Properties predicted by machine learning for known or invented materials:

[ML-r²SCAN+rVV10] Fm-3m BaSe(100)/Pm-3m LaAlO3(110): interface dipole = -0.61 eV